ML estimates for possibly hypothetical materials:

## Ag4Ge (P-1), (011) surface
ML-DFT-r2SCAN results
workfunction: 4.39 eV

## MnIrTa(212) surface (P-1, No. 2)
ML-DFT-r2SCAN results
workfunction: 4.53 eV

## Ta$_3$Mo$_9$Pt$_8$C$_4$(310) surface (P4/mbm, No. 127)
ML-DFT-r2SCAN results
workfunction: 4.57 eV

## Zr$_2$V$_4$Ge$_3$C$_3$(101) surface (C2/c, No. 15)
ML-DFT-r2SCAN results
workfunction: 3.96 eV

## Mg$_4$CdTe$_7$Pd$_2$(101) surface (P4mm, No. 99)
ML-DFT-r2SCAN results
workfunction: 5.05 eV

## Mn3Pd5 (Cmmm), (221) surface
ML-DFT-r2SCAN results
workfunction: 4.60 eV

## Hf3Zr9Ti6Al24Pd2 (R3m), (01-15) surface
ML-DFT-r2SCAN results
workfunction: 4.03 eV

## Ga$_2$Cr$_5$Si$_4$N$_4$(0001) surface (R-3m, No. 166)
ML-DFT-PBEsol results
workfunction: 4.62 eV